Estimates from a network trained on simulations for known or invented materials (not calculations)

monolayer MoTe2 on Bi(0001)
functional: ML-r²SCAN+rVV10
unrelaxed work of separation: 0.30 J/m²

Dy2Y2C3 (space group I213), (100) surface
functional: ML-r²SCAN
surface energy: 1.45 J/m2

Cr2VMg4 (space group P-1, triclinic)
functional: ML-r²SCAN
energy of formation: 0.10 eV/atom

Tm3B5O12 (space group Pmna, orthorhombic), substitutional Be on the B site
functional: ML-r²SCAN with HSE06 band edges
remark: further charges may be stable; 4f levels left out
transition level above valence band (0/-1): 1.48 eV

amorphous Ti52Si48 oxynitride with 40% N
functional: an ML model of a learned potential
density: 3.53 g/cm³

Al2WCN2 (space group R3m, rhombohedral), (01-12)-oriented surface
functional: ML-r²SCAN
work function: 3.93 eV

P63/mcm Hf5Ge3(10-10)/Pbcn CaB2O4(101) interface
functional: ML-r²SCAN+rVV10
remark: this method failed a lab check
work of separation: 1.43 J/m²

Mg8PtSi2 (space group Pmmm)
functional: ML-r²SCAN
predicted band gap: 0.00 eV

ZrSiS/monolayer PdS2 contact
functional: ML-r²SCAN+rVV10 with HSE06 band edges
remark: this method failed a lab check
electron barrier: 0.83 eV

Pnma IrGe(011)/Pmn21 Ag3AsS4(010) stack
functional: ML-r²SCAN+rVV10 with HSE06 band edges
remark: this method failed a lab check
electron barrier: 0.63 eV

CdSe/In0.3125Al0.1875Ga0.5As on CdSe(001)
functional: ML-HSE06 + SOC
remark: this method failed a lab check
hole barrier from the first layer into the second: -0.89 eV

Ni, dilute solid solution of silver
functional: ML-r²SCAN
heat of solution from its element: 1.27 eV

V3Si on InAs(001)
functional: ML-r²SCAN
interface energy: 0.80 J/m²

CaSi on β-Ga2O3(-201)
functional: ML-r²SCAN with HSE06 band edges
remark: this method failed a lab check
electron barrier: -0.33 eV

Bi2TeSeS (space group R-3, rhombohedral)
functional: ML-r²SCAN+rVV10
static permittivity: 57.8

Cs2SrSnCO6 (space group Cmc21, orthorhombic)
functional: ML-r²SCAN+rVV10
remark: without LO-TO splitting
top optical phonon: 1419 cm-1

Na2HgO2 (space group P3121, trigonal), (10-10)-oriented surface
functional: ML-r²SCAN
ionization energy: 4.15 eV

Cu4Be (space group P21/m, monoclinic), (001)-oriented surface
functional: ML-r²SCAN
surface energy: 1.64 J/m2

Er4Co4Si5 (space group R3m, rhombohedral)
functional: ML-r²SCAN
remark: 4f levels left out
predicted band gap: 0.00 eV

amorphous (Al2O3)0.316(MgO)0.355(SiO2)0.329
functional: an ML model of a learned potential
density: 2.71 g/cm³

Pm-3m TlBr(110) on Pm-3m BaSnO3(100), fit 2
functional: ML-r²SCAN+rVV10 with HSE06 band edges
valence offset (film less substrate): 1.17 eV

amorphous Al17Sb28Hf33S22
functional: ML-r²SCAN+rVV10
remark: a learned potential made the glass
density: 7.86 g/cm³

In0.1875Ga0.8125As0.5Sb0.5–In0.1875Al0.625Ga0.1875As0.6875Sb0.3125 heterointerface, strained to InP (001)
functional: ML-HSE06 + SOC
remark: this method failed a lab check
hole barrier from the first layer into the second: 0.44 eV

amorphous Si0.86Zr0.14O0.8N0.8
functional: ML-r²SCAN+rVV10
remark: a learned potential made the glass
Young's modulus: 153 GPa